## HfPtGaZn in Pmmm
ML-DFT (r2SCAN) results
L*: 76

## CdIn in Pm-3m
ML-DFT (r2SCAN) results
L*: 95